Surrogate-model predictions

ML-predicted r²SCAN+rVV10 gives a TiW(111) (Fd3̄m) [bcc (111)]/Th₂N₂Te(103) (I4/mmm) stack (remark: this method failed a lab check: work of separation) a work of separation per unit area of 2.05 J m-2. ML-predicted r²SCAN+rVV10 gives a Co₂FeAl(111) (Fm3̄m)/PtS(101) (P4₂/mmc) stack (remark: this method failed a lab check: work of separation) a work of separation per unit area of 2.81 J m-2. ML-predicted r²SCAN+rVV10 predicts that a RbTmO₂(0001) (R3̄m)/CuInSe₂(103) (I4̄2d) stack has a work of separation per unit area of 0.44 J m-2. ML-predicted r²SCAN+rVV10 predicts that a Ta₃Al₂C(100) (P4₁32)/GaF₃(011̄2) (R3̄c) stack (remark: this method failed a lab check: work of separation) has a work of separation per unit area of 1.8 J m-2. ML-predicted r²SCAN+rVV10 gives a Pd₃Sn(100) (Pm3̄m)/V₃B₄(110) (Immm) stack a work of separation per unit area of 3.71 J m-2. ML-predicted r²SCAN+rVV10 predicts that an Ir(111) (Fm3̄m)/AlF₃(0001) (R3̄c) stack (remark: this method failed a lab check: work of separation) has a work of separation per unit area of 0.47 J m-2. ML-predicted r²SCAN+rVV10 gives a V₃Sb(100) (Pm3̄n)/V₃Si(100) (Pm3̄n) stack a work of separation per unit area of 5.01 J m-2. ML-predicted r²SCAN+rVV10 predicts that a Ba₂ZnN₂(110) (I4/mmm)/InGaO₃(0001) (P6₃/mmc) stack has a work of separation per unit area of 1.74 J m-2.